Estimated by a model fitted to DFT

P63/mmc Cd(10-10) grown on P21/c Sr2B2O5(101) / ML-predicted r²SCAN+rVV10 (remark: this method failed a lab check: work of separation) / W_sep: 0.59 J m-2
B-terminated aluminium diboride-type MgB2(0001) covered by Zr(0001) / ML-predicted r²SCAN+rVV10 (remark: this method has passed no lab check, and failed one on pairs that react) / W_sep: 7.59 J m-2
TiO2(110) (brookite type) covered by Zn(0001) / ML-predicted r²SCAN+rVV10 (remark: this method failed a lab check: a work of adhesion's change between two substrates) / W_sep: 0.54 J m-2
Fm-3m Pt(100) grown on Fm-3m CsH(100) / ML-predicted r²SCAN+rVV10 (remark: this method failed a lab check: work of separation) / W_sep: 1.96 J m-2
I4/mmm HfH2(112) on Pnma SrHfO3(001) / ML-predicted r²SCAN+rVV10 (remark: this method failed a lab check: work of separation) / W_sep: 2.12 J m-2
Pnma Na2S5(011) grown on R-3m KLaO2(10-14) / ML-predicted r²SCAN+rVV10 / W_sep: 0.46 J m-2
Imm2 Cu2SnTe3(101) on P42/nmc HfO2(101) / ML-predicted r²SCAN+rVV10 (remark: this method failed a lab check: work of separation) / W_sep: 0.63 J m-2
P21/c NdSe2(100) grown on Fd-3m MgRh2O4(100) / ML-predicted r²SCAN+rVV10 / W_sep: 2.36 J m-2
In2O3(0001) (corundum type) covered by NiAl(110) / ML-predicted r²SCAN+rVV10 (remark: this method failed a lab check: a work of adhesion's change between two substrates) / W_sep: 2.1 J m-2
Fm-3m LaH2(111) on Pm-3m NiAl(110) / ML-predicted r²SCAN+rVV10 / W_sep: 1.8 J m-2
Pnma ZrGe(010) grown on P63/mmc Ru2B3(10-11) / ML-predicted r²SCAN+rVV10 / W_sep: 3.59 J m-2
P63/mmc Ti(0001) grown on I4/mcm RbN3(001) / ML-predicted r²SCAN+rVV10 (remark: this method failed a lab check: work of separation) / W_sep: 2.61 J m-2
P21/c LaTaO4(001) grown on R-3m CaCN2(01-12) / ML-predicted r²SCAN+rVV10 / W_sep: 1.31 J m-2
Fm-3m YH2(110) grown on I4/mmm TaNi2(001) / ML-predicted r²SCAN+rVV10 / W_sep: 2.54 J m-2
Pm-3m PdCu3(110) grown on P63/mmc AlTi4N3(0001) / ML-predicted r²SCAN+rVV10 / W_sep: 4.47 J m-2
R-3m PtTe(0001) grown on P-3m1 Pr2O2S(0001) / ML-predicted r²SCAN+rVV10 (remark: this method failed a lab check: work of separation) / W_sep: 0.7 J m-2